Neural-network predictions for known or invented materials.

formula & space group & theory & remark & highest zone-center phonon [cm-1] \\
\hline
GeTe$_3$As & P2$_1$3 & ML-r²SCAN & without LO-TO splitting & 224 \\
C$_{19}$H$_{24}$N$_4$O$_3$ & P1 & ML-r²SCAN & without LO-TO splitting & 3226 \\
HgNi$_2$Ir$_2$O$_6$ & P-31m & ML-HSE06 & without LO-TO splitting & 654 \\
NiTi4S8 & R-3m & ML-r²SCAN & without LO-TO splitting & 380 \\